Estimated by a model fitted to DFT

Calculations on the PdSi (111)–W (110) interface with ML-estimated r2SCAN+rVV10 (remark: this method has passed no lab check, and failed one on pairs that react) yield a work of separation of 4.24 J/m².
Calculations on Fm-3m ThO2(111) on I-42d CuGaSe2(101) with ML-estimated r2SCAN+rVV10 yield a work of separation of 0.48 J/m².